Surrogate-model predictions

film of SiS2(110) (Ibam) on Ba3P4(010) (Fdd2)
functional: surrogate r2SCAN+rVV10
W_sep: 0.3 J m⁻²